ML estimates for real and hypothetical materials:

ML-r²SCAN+rVV10 predicts that Li(110) on CoSi2(110) (fluorite structure) (remark: this method failed a lab check) has an interfacial cleavage energy of 2.52 J/m².